Machine-learning estimates for materials that may not exist:

We ran ML-r2SCAN meta-GGA on monoclinic MoB2O6 [#5] and found that its estimated electronic band gap is 3.22 eV.